Approximate values from a learned model for known or invented materials (not simulated directly):

Q: What does ML-r2SCAN+rVV10 shifted to the HSE06 gap give for C18H20CuW6O14 in P-1?
A: The birefringence in the long-wavelength limit is 0.232.

Q: What does ML-r2SCAN shifted to the HSE06 gap give for Cs₂BeO₂ in P2₁/c, No. 14?
A: The birefringence in the long-wavelength limit is 0.027.